Estimates, from a fitted model

For each compound: ML-estimated bulk modulus [GPa]; ML-estimated Debye characteristic temperature [K]; ML-estimated melting point [kelvin]
FeB3 = 236, 910, 1900
HfAl1.26Zn1.74 = 108, 380, 1500
Br0.9Cl0.1F5 = 10.7, 180, 240
YbCd2Bi2 = 43.5, 140, 880
Ca2CuTeO6 = 128, 460, 1700
NaAuSe2O8 (P-1) = 26.2, 240, 650
Dy0.06Ce0.94O (Fm-3m) = 129, 370, 2700
FeCo2Ge3 = 157, 400, 1200
Cu3Ga = 129, 320, 1100
BeCd3Te4 = 46.8, 180, 1200
Pt2Mo3N = 376, 410, 1900
Pd3GeC2 = 161, 320, 1200
Ta0.78Tc0.22B = 307, 540, 3100
Ba2MnNbO6 = 142, 420, 2200
Nb0.33Al0.67 = 142, 530, 2000
Zn0.3Pt1.7 = 251, 260, 1700
Nb2NiTe3Pb3O15 = 57, 290, 1200
La2HgS4 = 64, 220, 1600
Si0.25Ge0.75C1.017B0.015 = 193, 770, 1900
Pt3C = 238, 230, 1500
RuO(ClO3)2 = 14.0, 220, 390
Ta4FeS8 (P63/mmc) = 83, 300, 1700
Lu3Mg2Pt4Au4 = 141, 210, 1700
PdGe2 (P4/mmm) = 114, 240, 880
LuSe2 = 80, 220, 1800
Mg3Mn3Si6CN13 = 157, 690, 1800
SrGaO3 = 138, 450, 1600
Fe0.13Hg0.87S (P63mc) = 54, 160, 980
ErNO4 = 90, 370, 1200
Co3Mo3S = 251, 410, 1600
NaBiAu = 42.5, 140, 790
Re2N0.9O0.1 = 387, 430, 2300